Estimates from a network trained on simulations for known or invented materials (not calculations):

Compound; Space group; Theory; Energy separation to the next conduction band [eV]
K3Ca3GaP4; P63mc; ML-r2SCAN+rVV10; 0.66
RaMg₂TeO₅; P1̄; ML-r2SCAN; 0.59
Fe4H4CdCl2N6; C2/c; ML-r2SCAN+rVV10; 0.05
CsLiSnSe₂; C2/m; ML-r2SCAN+rVV10; 0.66
ScPSe₂S₂; Cmc2₁; ML-r2SCAN+rVV10; 0.16
SnC₄N₃H₅Cl₂; P2₁/m; ML-r2SCAN+rVV10; 0.07
Sr₆Bi₂SbN; P2₁/c; ML-r2SCAN+rVV10; 0.24
K₈In₂O₇; P2₁/c; ML-r2SCAN+rVV10; 1.12
Na₆CrN₄; P4₂/nmc; ML-r2SCAN; 0.15
K₃NaMg₂Sn₂; Pm; ML-r2SCAN; 0.32
C11H13N5; P-1; ML-r2SCAN+rVV10; 0.06
Rb₄Ba₅Nb₄O₁₇; P2/c; ML-r2SCAN; 0.03
K₅Ge₂F₁₃; C2/m; ML-r2SCAN; 1.75
K₆Na₄CoH₁₃; Cmmm; ML-r2SCAN; 0.42
Cs₅Ca₃Zn₄PS₁₂; P1; ML-r2SCAN+rVV10; 0.36
C₁₂H₁₂Cl₄P₂Ag; P1̄; ML-r2SCAN+rVV10; 0.10